Approximate values from a learned model for real and hypothetical materials (not first-principles results)

SrTeSe2 (space group Pm), F on Se's site, in the growth that favours it most
functional: ML-r2SCAN+rVV10 with HSE06 band edges
remark: further charges may be stable
formation energy at the VBM for charge state +1: 0.88 eV

BaP3 (space group C2/m), Se on P's site, in the growth that favours it most
functional: ML-r2SCAN+rVV10 with HSE06 band edges
remark: further charges may be stable
formation energy at the VBM for charge state +1: 0.89 eV

hexagonal MoTe2 (space group P-6m2), Re atom occupying a Mo lattice site (Re_{Mo}), growth conditions giving the lowest defect formation energy
functional: ML-r2SCAN+rVV10 with HSE06 band edges
remark: further charges may be stable
formation energy at the VBM for charge state +1: 0.16 eV

orthorhombic Cd2ZnSe3 (space group Imm2), Ho atom occupying a Cd lattice site (Ho_{Cd}), growth conditions giving the lowest defect formation energy
functional: ML-r2SCAN+rVV10 with HSE06 band edges
remark: further charges may be stable
formation energy at the VBM for charge state +1: -0.22 eV